Output of a DFT surrogate for real and hypothetical materials (not first-principles results)

Calculations on LaPt2Ga (P4/mmm, no. 123) with ML-r2SCAN yield a volume-normalised absorption cross-section of a small spherical particle in water over 700–1350 nm of 5.50 μm²/μm³.
With ML-r2SCAN, we obtain for YPd2Zn4 (P42/mnm, no. 136) a volume-normalised absorption cross-section of a small spherical particle in water over 700–1350 nm of 4.66 μm²/μm³.
Calculations on Ba2GaGe3 (Pmm2, no. 25) with ML-r2SCAN yield a volume-normalised absorption cross-section of a small spherical particle in water over 700–1350 nm of 10.1 μm²/μm³.
With ML-r2SCAN, we obtain for Sc2Ga5Au12O4 (P-3m1, no. 164) a volume-normalised absorption cross-section of a small spherical particle in water over 700–1350 nm of 4.69 μm²/μm³.
With ML-r2SCAN, we obtain for Mn2Ga9Cu6Ag6Ir8 (Immm, no. 71) a volume-normalised absorption cross-section of a small spherical particle in water over 700–1350 nm of 4.55 μm²/μm³.
Calculations on Ca6La2Mg3Pd3Pt (R3m, no. 160) with ML-r2SCAN yield a volume-normalised absorption cross-section of a small spherical particle in water over 700–1350 nm of 5.80 μm²/μm³.
With ML-r2SCAN, we obtain for Ca2Ni3AuSi4 (P-4m2, no. 115) a volume-normalised absorption cross-section of a small spherical particle in water over 700–1350 nm of 5.47 μm²/μm³.
Calculations on ScPd4ZnAl2 (R-3m, no. 166) with ML-r2SCAN yield a volume-normalised absorption cross-section of a small spherical particle in water over 700–1350 nm of 6.97 μm²/μm³.
Calculations on Nb4AlGeC2 (Pm) with ML-r2SCAN yield a volume-normalised absorption cross-section of a small spherical particle in water over 700–1350 nm of 4.89 μm²/μm³.
Calculations on Sr2CoPdAs2 (P-6m2, no. 187) with ML-r2SCAN yield a volume-normalised absorption cross-section of a small spherical particle in water over 700–1350 nm of 7.34 μm²/μm³.
With ML-r2SCAN, we obtain for Ca3Pd3Ag (Cmcm, no. 63) a volume-normalised absorption cross-section of a small spherical particle in water over 700–1350 nm of 7.22 μm²/μm³.
With ML-r2SCAN, we obtain for YRuAl2 (Cmcm) a volume-normalised absorption cross-section of a small spherical particle in water over 700–1350 nm of 5.54 μm²/μm³.